ML-RPBE predicts that the (103) surface of Y5Cu2In (space group I4/mcm) has a S adsorption energy (RPBE) of -3.66 eV. ML-r²SCAN+rVV10 predicts that the orthorhombic InVO$_{4}$(010)/hexagonal BN(0001) interface (remark: this method failed a lab check) has a work of separation of 0.19 J/m2. ML-HSE06 gives Sr3PbO (space group Pm-3m) an estimated E$_{gap}$ of 0.06 eV. ML-r²SCAN+rVV10 predicts that the tetragonal NbP(001)/cubic InAs(110) interface (remark: this method failed a lab check) has a work of separation of 2.63 J/m2. ML-r²SCAN gives monoclinic Sr$_{3}$In$_{25}$Sn$_{6}$Pd$_{2}$Au$_{2}$ (space group C2, #5) a ΔH$_{f}$ of -0.24 eV per atom. ML-r²SCAN predicts that glassy Zn$_{10}$P$_{14}$Te$_{34}$Se$_{42}$ (at.%) (remark: a learned potential made the glass) has a static dielectric constant ε$_{0}$ of 19.5. ML-r²SCAN+rVV10 predicts that cubic Ba$_{2}$CdTeO$_{6}$ (space group Fm$\bar{3}$m, #225) has a G-modulus of 64 GPa. ML-r²SCAN predicts that a (100) slab of monoclinic Sr$_{4}$Al$_{2}$V$_{2}$Os$_{3}$RuO$_{20}$ (space group P2$_{1}$, #4) has an E$_{vac}$ − E$_{VBM}$ of 4.25 eV. ML-r²SCAN with HSE06's shift gives glassy HfO$_{2}$–SrO–ZrO$_{2}$–P$_{2}$O$_{5}$ (57.1 mol% HfO$_{2}$, 22.2 mol% SrO, 14.8 mol% ZrO$_{2}$, 5.8 mol% P$_{2}$O$_{5}$) (remark: a learned potential made the glass; this method failed a lab check) an estimated Tauc gap of 5.54 eV. ML-PBEsol predicts that rhombohedral Nb-Ru-Ir-Ag compound NbRu$_{3}$IrAg$_{3}$ (space group R$\bar{3}$m, #166) has an incompressibility of 196 GPa. ML-HSE06 gives Dy on Zn's site in Sr2ZnN2 (space group I4/mmm) (remark: further charges may be stable; 4f levels left out) a charge-state transition level (0/+) referenced to the VBM of 1.24 eV. ML-r²SCAN+rVV10 predicts that Ru(0001) on Sr-ended SrVO3(001) (cubic perovskite structure) (remark: this method failed a lab check) has a work of separation of 1.14 J/m2.